Estimated by a model fitted to DFT

We ran surrogate hybrid DFT (HSE06) on the Sr–vacancy complex (Sr(Ga)–V(Ga)) in wurtzite GaN and found that its association energy (positive means attraction) for (Sr(Ga)–V(Ga))^2- formed from Sr(Ga)^- + V(Ga)^- is 0.6 eV.